Predictions of a model fitted to DFT for materials that may not exist.

Crystal & Space group & Method & Predicted E$_{gap}$ [eV] \\
\hline
Zr$_2$GeTeSeS & Pm & ML-LDA & 0.00 \\
Mg2HfS4 & P2/m & ML-r2SCAN & 1.48 \\